| compound | functional | remark | result |
|---|---|---|---|
| In0.25Ga0.75As0.25Sb0.75/AlAs on InP(001) | ML-HSE06 with spin–orbit coupling | this method failed a lab check | band offset VBM(In0.25Ga0.75As0.25Sb0.75) − VBM(AlAs) 1.2 eV |
| In0.1875Al0.125Ga0.6875As/InAsP (P fraction 0.8125) heterostructure, strained to InP (001) | ML-HSE06 with spin–orbit coupling | this method failed a lab check | band offset VBM(In0.1875Al0.125Ga0.6875As) − VBM(InAs0.1875P0.8125) 0.4 eV |